# Output of a DFT surrogate for materials that may not exist

formula  symmetry  case  method  remark  result
SrAgRhSe3  P2_1/m, monoclinic  at 300 K  ML-r2SCAN+rVV10  -  isotopically pure lattice thermal conductivity 1.30 W/(m K)
In0.4375Al0.25Ga0.3125As0.4375Sb0.5625/In0.25Al0.1875Ga0.5625As0.125Sb0.875 on InP(001)  -  -  ML-HSE06 + SOC  this method failed a lab check  hole barrier from the first layer into the second -0.29 eV
R-3m CdCl2(0001) on I-42d CuInSe2(101)  -  -  ML-r2SCAN+rVV10 with HSE06 band edges  -  valence offset (film less substrate) -3.18 eV
Si2Se3S  P-6m2, hexagonal  -  ML-r2SCAN+rVV10  -  mean linear thermal expansion at 300 K 14.8 ppm/K